Predictions of a model fitted to DFT (not calculations)

Q: What does ML-r2SCAN+rVV10 with HSE06 band edges give for a Bi(01-12) contact to monolayer InSe (remark: this method failed a lab check)?
A: The electron barrier height is 0.22 eV.

Task: estimate the ML-DFT (r2SCAN) result for the (110) surface of Sr12Li6In3N13 (P-1) (from the bulk band edges).
Answer: ionisation energy 2.48 eV

Q: What does ML-r2SCAN+rVV10 give for a-K₀.₄₈Ta₀.₂₉Si₀.₁₄Ti₀.₀₉O₁.₄₃ (remark: a learned potential made the glass)?
A: The tensile modulus is 41.8 GPa.

Q: What does ML-DFT (r2SCAN) give for Pb3BiTe2 (P-3m1)?
A: The elastic shear modulus is 17.1 GPa.